ML-DFT (r2SCAN) gives CrP2 on SiGe(110) an interface energy of 1.28 J/m².